Compound & Symmetry & System & Theory & Result \\
\hline
CoCr$_{2}$Te$_{4}$ & C2/m, #12 & - & ML-r2SCAN meta-GGA & mean linear CTE at 300 K 16 ppm/°C \\
FrTlI$_{2}$ & R-3m, #166 & - & ML-r2SCAN+rVV10 & predicted band gap 3.3 eV \\
Zr$_{4}$Hf$_{2}$Si$_{5}$ & P31m, #157 & neutral Si vacancy, Si-rich regime & ML-r2SCAN meta-GGA & energy of formation 2.9 eV \\
BaMo3S6 & Amm2 & - & ML-r2SCAN and r2SCAN+rVV10 & low-frequency dielectric constant 14 \\